Task: estimate the ML-r2SCAN meta-GGA result for the (001) surface of Ce7Th7Ir3Rh3 intermetallic in P1, no. 1.
Answer: vacuum work function 2.85 eV

Task: estimate the ML-r2SCAN meta-GGA result for Ag2GaO(BO3) in P21.
Answer: estimated band-gap energy 1.19 eV

Q: What does ML-DFT (PBEsol) give for a V_O× center in thallium strontium niobium oxide (TlSr2NbO6) in P21/c, no. 14 (O-rich conditions)?
A: The formation energy E_f is 2.53 eV.

Task: estimate the ML-r2SCAN meta-GGA result for Ba2MgLi3Sn4 intermetallic in P-4m2, no. 115.
Answer: unscreened plasma frequency 3.61 eV